# Surrogate-model predictions

Formula & Space group & Functional & Imaginary part of the interband dielectric function at 1 eV \\
\hline
La3Pd2B2N3 & I4/mmm & ML-DFT (r2SCAN) & 9.8 \\
Ca4TiTa3C8 & R-3m & ML-DFT (r2SCAN) & 15.4 \\
La9Zn2Fe4Ge17 & P4/mmm & ML-DFT (r2SCAN) & 32.7 \\
Ca$_3$CuIn$_{12}$Ir$_5$Mg$_3$ & Cm & ML-DFT (r2SCAN) & 35.9 \\